At the ML-r2SCAN+rVV10 with HSE06 band edges level, a hexagonal Cr2AlC(0001) contact to tetragonal AgInS2(110) (remark: this method failed a lab check) shows a ΦBn of -0.1 eV.
At the ML-r2SCAN+rVV10 with HSE06 band edges level, a hexagonal Ti2AlN(0001) contact to orthorhombic Sr2Ta2O7(010) (remark: this method failed a lab check) shows a ΦBn of -0.1 eV.